Machine-learning estimates for materials that may not exist

CuAlTe2 (001) with a Ca3BiN (110) overlayer by ML-r²SCAN+rVV10 with HSE06 band edges → valence offset (film less substrate) 1.08 eV
triclinic Pt13Ga2 [P-1, #2] by ML-r2SCAN → formation energy -0.21 eV per atom
cubic LaTm3Se3S3 [I2_13, #199], S vacancy by ML-r²SCAN with HSE06 band edges (remark: further charges may be stable; 4f levels left out) → transition level above valence band (0/-1) 2.82 eV
tetragonal Zr3Tc2Pd [P4/mmm, #123] by ML-r2SCAN → bulk modulus 169 GPa
tetragonal SrF2 [P4/n, #85], absolute temperature 300 K by ML-r²SCAN+rVV10 → isotopically pure lattice thermal conductivity 4.2 W/(m K)
amorphous Al50Ga23Zn18Mg9 oxide by ML-r²SCAN+rVV10 (remark: a learned potential made the glass) → Young's modulus 124 GPa
Ag2BaSnS4 (001) with a ZnSnF6 (11-20) overlayer by ML-r²SCAN+rVV10 with HSE06 band edges → valence offset (film less substrate) -5.48 eV
Hf3Si2 (100) deposited on Y2O3 (110) by ML-r²SCAN+rVV10 (remark: this method failed a lab check) → work of separation 2.08 J/m²
C15H6BrF4N [P-1] by ML-r²SCAN+rVV10 → formation energy -0.20 eV per atom
AlAs (110) deposited on LaInO3 (100) by ML-r²SCAN+rVV10 (remark: this method failed a lab check) → work of separation 1.93 J/m²
melt-quenched amorphous Bi–Te–S (47 at.% Bi, 29 at.% Te and 24 at.% S) by ML-r²SCAN+rVV10 (remark: a learned potential made the glass) → density 6.47 g/cm³
ZrNi2Si2 contact to Si (001), with Bi segregation by ML-r²SCAN with HSE06 band edges (remark: this method failed a lab check) → electron barrier 0.41 eV
monoclinic Sr2LaTeRuO9 [C2, #5] by ML-PBE0 → static dielectric constant 14.4
monoclinic PrB3O6 [C2/c, #15] by ML-HSE06 (remark: 4f levels left out) → estimated band gap 7.43 eV
In0.3125Al0.6875As0.25P0.75/AlGaAs (Al fraction 0.375) heterojunction, (001) orientation, at the in-plane lattice constant of GaAs by ML-HSE06 + spin-orbit coupling (remark: this method failed a lab check) → hole barrier from the first layer into the second -0.48 eV
melt-quenched amorphous lead silicon oxide (Si/(Pb+Si) = 0.19) by ML-r2SCAN (remark: a learned potential made the glass) → static dielectric constant 17.8